# Machine-learning estimates for possibly hypothetical materials (not calculations)

ML-HSE06 + spin-orbit coupling predicts that the MgTe0.75Se0.25–Mg0.4375Hg0.5625Te heterointerface on a (001) GaSb substrate (remark: this method failed a lab check) has a CBO (Hg0.5625Mg0.4375Te − MgSe0.25Te0.75) of -1.0 eV.

ML-r2SCAN gives Ni-B-La-P metallic glass (24 at.% B, 8 at.% La and 6 at.% P, balance Ni) (remark: a learned potential made the glass; the modulus is about 15% above a fully relaxed glass's) a Young's modulus of 119 GPa.

ML-r2SCAN+rVV10 predicts that the Fm-3m CaF2(111)/Cmc21 Sr2Nb2O7(010) interface, lattice match 2 (remark: this method failed a lab check) has an ideal work of separation of 0.7 J/m².

ML-r2SCAN predicts that Mg10LuNb5O24 [P1, No. 1] has an electron band mass of 6 m_0.

ML-r2SCAN gives amorphous hafnium scandium oxide (Sc/(Hf+Sc) = 0.41) (remark: a learned potential made the glass) a static relative permittivity εr of 20.

ML-HSE06 gives Mg4PI5 [P21/m, No. 11] an estimated bandgap energy of 3.0 eV.

ML-r2SCAN gives Ni-P metallic glass (8 at.% P, balance Ni) (remark: a learned potential made the glass; the modulus is about 15% above a fully relaxed glass's) a Young's modulus of 124 GPa.

ML-r2SCAN gives ZnNbF6 [Pnma] an electron band mass of 18 m_0.

ML-r2SCAN predicts that the (310) surface of CsSr2LaBe8Ga8N16 [I4/m] has an ionization energy of 3.5 eV.

ML-HSE06 predicts that C6H6I2N2O [P-1] has an estimated bandgap energy of 2.7 eV.

ML-r2SCAN+rVV10 gives a stack of two ZrNbS4 monolayers (remark: this method failed a lab check) a W_sep of 0.33 J/m².

ML-r2SCAN+rVV10 gives B-ended ReB2(0001) (rhenium diboride structure) with a Fe(110) overlayer (remark: this method failed a lab check) an ideal work of separation of 4.2 J/m².

ML-r2SCAN+rVV10 gives ScTi3N5 [Cmcm] (remark: without LO-TO splitting) an ω_max(Γ) of 792 cm^-1.

ML-RPBE gives the (110) surface of GaAlO3 [Pnma, No. 62] a RPBE ΔE_ads(*N) of 2.5 eV.

ML-r2SCAN gives Bi16O25 [Pnma, No. 62] an electronic contribution to the dielectric constant of 5.9.

ML-r2SCAN predicts that NaMgN [Pnma] has a hole mass of 2.1 m_0.

ML-r2SCAN predicts that Y3SbS6 [F23] has a bulk elastic modulus of 55 GPa.

ML-r2SCAN gives Fe4ZnAgGa2 [R-3m, No. 166] a ΔEf of 0.0 eV/atom.

ML-DD-RSH-CAM predicts that the point defect V_{O} in LiInC3O8 [P3m1, No. 156] (remark: further charges may be stable) has an E(+1/0) - E_VBM of 4.5 eV.

ML-r2SCAN gives MgAlPd2 [P4/mmm, No. 123] an ωp of 7.6 eV.

ML-HSE06 gives the point defect Nb_{Ge} in Ca4Si3GeO12 [P1, No. 1] (remark: further charges may be stable) an E(0/-1) - E_VBM of 5.4 eV.

ML-r2SCAN+rVV10 predicts that Bi(0001) on SiO2(001) (α-cristobalite structure) (remark: this method failed a lab check) has an ideal work of separation of 0.8 J/m².

ML-HSE06 gives LiSrAsO4 [Amm2] an estimated bandgap energy of 5.9 eV.

ML-r2SCAN predicts that YPt2Zn [Pnma, No. 62] has an estimated bandgap energy of 0.0 eV.